Estimates for ideal, clean interfaces

| formula | method | interface separation energy [J m-2] |
|---|---|---|
| rhombohedral Sr₃P₂O₈(011̄2) deposited on cubic C(100) | estimated r2SCAN+rVV10 | 0.91 |
| cubic Cu₃TaSe₄(100) deposited on cubic GaP(100) | estimated r2SCAN+rVV10 | 1.08 |